Predictions of a model fitted to DFT for known or invented materials (not simulated directly).

Crystal; Space group; Theory; Intrinsic resistivity at 300 K [uOhm cm]
tetragonal Ga5Se2; I4/mmm; ML-DFT-r2SCAN; 36
trigonal Sc2ZrN3; P-3m1; ML-DFT-r2SCAN; 14
orthorhombic CaRhSn2; Cmcm; ML-DFT-r2SCAN; 19
monoclinic Co3Rh2Pd4; Cm; ML-DFT-r2SCAN; 10
tetragonal Fe5Al4Si; P4/mmm; ML-DFT-r2SCAN; 29
hexagonal NiNb3S6; P6322; ML-DFT-PBEsol; 93
tetragonal SrMn2Al2; I4/mmm; ML-DFT-r2SCAN; 51
La2Mg2Sc7As6; P422; ML-DFT-r2SCAN; 79
monoclinic RhBiSb; P21/c; ML-PBEsol + spin-orbit coupling; 53
cubic Ca3ZrAs4; Pm-3m; ML-DFT-r2SCAN; 43
triclinic Mo4GaSiC2; P-1; ML-DFT-PBEsol; 53
orthorhombic Pd2Ni2Al; Cmmm; ML-DFT-r2SCAN; 7
Zr5GaBiSb3; Pmmn; ML-PBEsol + spin-orbit coupling; 38
hexagonal GaHf3N2; P63/mmc; ML-DFT-r2SCAN; 60
SrMnGe6Sb10; P1; ML-DFT-PBEsol; 128
Ag12Sn5Ge7; Cmmm; ML-DFT-PBEsol; 32